Task: estimate the ML-r²SCAN, quasi-harmonic to first order result for ZnV2Te4 (space group Fd-3m).
Answer: mean linear thermal expansion at 300 K by r2SCAN 10.4 10⁻⁶/K

Q: What does ML-r2SCAN give for Y5Pd2Te (space group I4/mcm)?
A: The mean linear thermal expansion at 300 K is 14.0 ppm/K.

Q: What does ML-r²SCAN, quasi-harmonic to first order give for Ca2MnH6 (space group Fm-3m)?
A: The mean linear thermal expansion at 300 K by r2SCAN is 17.5 10⁻⁶/K.

Q: What does ML-r²SCAN, quasi-harmonic to first order give for YBiRuO6 (space group R-3m)?
A: The mean linear thermal expansion at 300 K by r2SCAN is 7.4 10⁻⁶/K.